Properties predicted by machine learning for possibly hypothetical materials (not first-principles results):

When Er₂OS₂ (space group P2₁/c) is calculated with ML-r2SCAN and HSE06, the static k value is 16.0. When C6H16I4N2Pb (space group P21/c) is calculated with ML-r²SCAN, the static k value is 9.5.